Output of a DFT surrogate for real and hypothetical materials

Be4VO5 (#156) by ML-r2SCAN+U+rVV10 -> bulk modulus B_0 209 GPa